Estimates for ideal, clean interfaces

hexagonal TaSi2(10-10)/hexagonal CuS(0001) interface / ML-predicted r2SCAN+rVV10 / ideal work of separation: 2.51 J/m2